Estimated by a model fitted to DFT

| Crystal | Case | Method | Binding energy (positive if they attract) (Fermi level at the valence band's top) [eV] |
|---|---|---|---|
| B1 magnesium oxide | Ti_Mg-P_Mg pair | ML-estimated HSE06 | -1.73 |